At the ML-r²SCAN level, the (100) facet of monoclinic CaMg2NiGe3 (space group #12) shows a work function Φ of 3.26 eV.
At the ML-r²SCAN level, the (101) surface of NaNiAlF6 (space group Pnma) shows a surface energy of 0.68 J m⁻².
According to ML-HSE06, Cs4CdMg3F12 (space group R-3m) has a predicted band gap of 7.73 eV.
According to ML-r²SCAN, a Mg3Be gate electrode on a-HfO2, with 7 O/nm² at the interface (remark: a learned potential made the glass) has an unrelaxed work of separation of 3.42 J m⁻².